Estimates, from a fitted model

For each compound: ML-estimated phonon thermal conductivity [W m⁻¹ K⁻¹]; ML-estimated compression modulus [GPa]; ML-estimated Young's modulus E [GPa]; ML-estimated linear thermal expansion coefficient [10⁻⁶/K]; ML-estimated atomic volume [Å^3]
Ag0.6InZn0.4Se2: 1.07 48.7 46 5.5 26.7
VFe1.05Sb0.98Bi0.02: 10.5 117 150 10.6 16.28
Ca3InSb3: 1.11 39.2 56 15.6 30.3
Fe1.6Ni1.4P: 4.72 182 200 13.0 11.26
BaAl2Sb2: 3.72 43.9 62 12.5 30.2
HfAl0.75Si0.25Fe: 9.2 153 220 10.3 15.34
monoclinic Ti2CoSe4 (space group C2/m, #12): 3.49 73 110 14.7 18.50
cubic Ca0.931Yb0.049Fe4Mo12.08 (space group Im-3, #204): 10.0 220 230 8.2 15.24